Estimated by a model fitted to DFT

1. monoclinic ZrO2, C–Be complex (C_Zr–Be_i): surrogate HSE06 binding energy (isolated defects minus complex) for (C_Zr–Be_i)⁰ from C_Zr²⁻ + Be_i²⁺ 3.16 eV
2. rutile GeO2, B–H complex (B_Ge–H_i): ML-estimated HSE06 binding energy (isolated defects minus complex) for (B_Ge–H_i)⁺ from B_Ge⁰ + H_i⁺ 0.7 eV